# Output of a DFT surrogate for possibly hypothetical materials (not calculations)

Y$_4$Mg$_3$In (space group #166) | ML-r²SCAN | incompressibility: 49 GPa
amorphous Si$_{0.61}$P$_{0.23}$Sr$_{0.16}$O$_{1.52}$N$_{0.29}$ | ML-r²SCAN+rVV10 (remark: a learned potential made the glass) | E-modulus: 73 GPa
Sn (space group I41/amd), dilute Tl solute | ML-r²SCAN | impurity solution energy relative to its pure element: 0.2 eV
ordered Cs$_{0.5}$Rb$_{0.5}$CoO$_2$ (space group #12) | ML-r²SCAN | rigidity modulus: 17 GPa
ErGa$_3$/GaSb(100) Schottky contact | ML-r²SCAN with HSE06 band edges (remark: this method failed a lab check; 4f levels left out) | Φ$_{Bn}$: 0.2 eV
Na2Pd5Si (space group Pbam) | ML-r²SCAN | resistivity ρ at 300 K: 13 μΩ·cm
Ti$_4$SnO$_{10}$ (space group #113), (110) surface | ML-r²SCAN | surface formation energy: 0.8 J m-2
CoAl(110) coating on PtCoO$_2$(01$\bar{1}$2) (delafossite structure) | ML-r²SCAN+rVV10 (remark: this method failed a lab check) | work of separation (WoS): 2.8 J m-2
PtSn$_2$/GaN(000$\bar{1}$) Schottky contact | ML-r²SCAN with HSE06 band edges (remark: this method failed a lab check) | Φ$_{Bn}$: 1.6 eV
CMoNTi2 (space group No. 129) | ML-r²SCAN | rigidity modulus: 170 GPa
P4/nmm LaSF(101) covered by Pm$\bar{3}$m NdZn(100), coincidence cell 3 | ML-r²SCAN+rVV10 with HSE06 band edges (remark: this method failed a lab check; 4f levels left out) | Φ$_{Bn}$: -0.3 eV
1L antimonene/Co(10$\bar{1}$0) | ML-r²SCAN+rVV10 with HSE06 band edges (remark: this method failed a lab check) | Φ$_{Bn}$: 0.9 eV
BaHfCl$_6$ (space group #67), Ba self-interstitial (Ba$_{i}$) | ML-DD-RSH-CAM (remark: further charges may be stable) | E(+/0) - E$_{VBM}$: 5.7 eV
BaTiAsF (space group P4/nmm) | ML-r²SCAN | Drude plasma frequency: 2.0 eV
amorphous Ga$_2$O$_3$-P$_2$O$_5$-TeO$_2$ (molar ratio 56.5:17.4:26.1) | ML-r²SCAN (remark: a learned potential made the glass) | ε$_s$: 10
Sc6AgTe2 (space group Pnma) | ML-r²SCAN | formation enthalpy: -0.7 eV per atom